K2H6TeO6Cl2 [No. 14]
functional: ML-DFT-r2SCAN
F_vib(600 K): 30 meV/atom

Ta2VBr12 [No. 2]
functional: ML-r2SCAN+U+rVV10
F_vib(600 K): -212 meV/atom

La2ZrSe5 [No. 173]
functional: ML-DFT-r2SCAN
F_vib(600 K): -192 meV/atom

Hf3In2N2 [No. 164]
functional: ML-DFT-r2SCAN
F_vib(600 K): -130 meV/atom

BiCdInS4 [No. 74]
functional: ML-DFT-r2SCAN
F_vib(600 K): -172 meV/atom

Ca2GaAsO6 [No. 146]
functional: ML-r2SCAN+U
F_vib(600 K): -35 meV/atom

diantimony trisulfide (Sb2S3) [No. 166]
functional: ML-r2SCAN+rVV10
F_vib(600 K): -181 meV/atom

Ni4Al2S6O25 [No. 147]
functional: ML-DFT-r2SCAN
F_vib(600 K): 8 meV/atom